Estimates, from a fitted model

Columns: ML-estimated thermal conductivity [W/m·K]; ML-estimated volume modulus [gigapascals]
ScGeO₃: 12 150
S₀.₃Se₀.₇: 1.4 13
AsPdSb: 7.3 120
RbBa2Tl3F8: 0.68 27
AgAl₂LiO₄: 6.3 150
ZnO0.99S0.01: 30 140
AgSbSBr2: 0.34 23
AlSiTe3 (P-3): 1.3 31